A fitted model's guesses for known or invented materials (not calculations):

| formula | symmetry | system | theory | formation energy [eV] |
|---|---|---|---|---|
| Ag2TiS3 | P21/c | neutral Ag vacancy, Ag-rich | ML-r2SCAN meta-GGA | 0.5 |
| Ag2ZnMnSe4 | I-42m | neutral Ag vacancy, Ag-rich | ML-r2SCAN meta-GGA | 0.9 |